Estimates from a network trained on simulations for materials that may not exist (not calculations)

orthorhombic Sr2Pb3 (Cmce) was studied in ML-r²SCAN, where its sunlight absorbed by an opaque piece equals 42.9 %.